Surrogate-model predictions

4H-SiC, Cl_Si–F_C; ML-predicted hybrid DFT (HSE06); binding energy E_b (> 0 is attractive) for neutral pair from neutral constituents: 3.84 eV
rutile (TiO2), Ga_Ti–K_i; ML-predicted hybrid DFT (HSE06); binding energy E_b (> 0 is attractive) for neutral pair from neutral constituents: 3.28 eV
ZnTe [F-43m], Na_Zn–Zr_Zn; ML-hybrid DFT (HSE06); binding energy E_b (> 0 is attractive) for Na_Zn′ + Zr_Zn× ⇌ (Na_Zn-Zr_Zn)′: 0.08 eV
rutile GeO2, W_i migration, doubly positive; estimated DFT (r2SCAN); migration barrier: 1.58 eV
wurtzite GaN, P_N–Sn_Ga; ML-predicted hybrid DFT (HSE06); binding energy E_b (> 0 is attractive) for neutral pair from neutral constituents: -0.06 eV
diamond cubic Si, Co_i–Si_i; ML-hybrid DFT (HSE06) (remark: shallow levels aren't counted); (1+/0) thermodynamic transition level above the valence band edge: 0.56 eV
ordered Hf0.5Zr0.5O2 [Pc], S_O–O_i, ordered alloy phase; ML-estimated hybrid DFT (HSE06); binding energy E_b (> 0 is attractive) for S_O•• + O_i× ⇌ (S_O-O_i)••: 2.71 eV
β-Si3N4 [P63/m], La on Si's site next to Si on N's site; surrogate hybrid DFT (HSE06) (remark: shallow levels aren't counted); (4+/3+) thermodynamic transition level above the valence band edge: 0.95 eV
romarchite (SnO), Mg_Sn–S_O; ML-estimated hybrid DFT (HSE06); binding energy E_b (> 0 is attractive) for Mg_Sn× + S_O× ⇌ (Mg_Sn-S_O)×: 0.12 eV
fluorite-type CaF2, V_Ca-mediated Re_Ca diffusion, doubly negative; surrogate DFT (r2SCAN); migration barrier: 2.44 eV
h-BN, Ga_B–Si_B; ML-estimated hybrid DFT (HSE06); binding energy E_b (> 0 is attractive) for Ga_B× + Si_B′ ⇌ (Ga_B-Si_B)′: 0.86 eV
zinc-blende GaSb [F-43m], Sc on Ga's site next to interstitial Cr; ML-hybrid DFT (HSE06) (remark: shallow levels aren't counted); (2+/1+) thermodynamic transition level above the valence band edge: 0.01 eV
wurtzite BeO, Ti_i migration, net charge 0; estimated hybrid DFT (HSE06); migration barrier: 1.14 eV
AlAs [F-43m], C migration by the vacancy mechanism, zinc-blende, on As's site, paired with a vacancy of As, charge +2; ML-predicted DFT (r2SCAN); migration barrier: 2.34 eV
bixbyite In2O3 [Ia-3], Zn on In's site next to interstitial Ni; ML-hybrid DFT (HSE06); binding energy E_b (> 0 is attractive) for neutral pair from neutral constituents: 2.67 eV
zinc blende ZnS, Fe_Zn–Ni_i; ML-hybrid DFT (HSE06); binding energy E_b (> 0 is attractive) for Fe_Zn× + Ni_i× ⇌ (Fe_Zn-Ni_i)×: 0.35 eV